ML-r²SCAN gives Au₆In₂Mg₉Gd₃ (space group Cmcm, no. 63) an elastic constant (C13) of 52 GPa.

ML-r²SCAN predicts that MoGaSrSi₂ (space group I4̄m2, no. 119) has an elastic constant (C13) of 60 GPa.

ML-r²SCAN gives Au₂MgYP₂ (space group P3̄m1, no. 164) an elastic constant (C13) of 54 GPa.

ML-r²SCAN predicts that Al8V14Co21Si14Ge (space group R3m) has an elastic constant (C13) of 121 GPa.

ML-r²SCAN gives BaNb2O4 (space group Pbcm) an elastic constant (C13) of 86 GPa.

ML-r2SCAN+rVV10 predicts that ordered MgS₀.₅Se₀.₅ (space group R3m, no. 160) has an elastic constant (C13) of 37 GPa.

ML-r²SCAN predicts that Bi₂Co₂CrZr₆Se₂ (space group I4/mcm, no. 140) has an elastic constant (C13) of 52 GPa.

ML-r2SCAN+rVV10 gives Bi3Se4 (space group R-3m) an elastic constant (C13) of 25 GPa.